Machine-learning estimates, not calculations

We ran ML-predicted r2SCAN+rVV10 on a trigonal La2O2S(0001)/orthorhombic PbBr2(100) junction and found that its work of separation is 0.31 J/m².
When a hexagonal Pd2Ge(11-21)/hexagonal V2AlC(0001) junction is calculated with ML-predicted r2SCAN+rVV10, the work of separation is 4.3 J/m².
When an orthorhombic SrY2O4(001)/tetragonal Ca4Sb2O(001) junction is calculated with ML-predicted r2SCAN+rVV10, the work of separation is 0.88 J/m².
We ran ML-predicted r2SCAN+rVV10 on a cubic Rb2PtCl6(100)/tetragonal Y2Ge2O7(001) junction and found that its work of separation is 0.32 J/m².
When a cubic ZrB12(111)/rhombohedral Bi(01-15) junction is calculated with ML-predicted r2SCAN+rVV10, the work of separation is 1.58 J/m².
We ran ML-predicted r2SCAN+rVV10 on a tetragonal CuAu(110)/tetragonal WSi2(110) junction and found that its work of separation is 3.03 J/m².
We ran ML-predicted r2SCAN+rVV10 on Pnma Cr3C2(001) on Cmcm SnSe(010) (remark: this method failed a lab check: work of separation) and found that its work of separation is 1.91 J/m².
We ran ML-predicted r2SCAN+rVV10 on a tetragonal NbRu(101)/trigonal Te(10-10) junction (remark: this method failed a lab check: work of separation) and found that its work of separation is 2.85 J/m².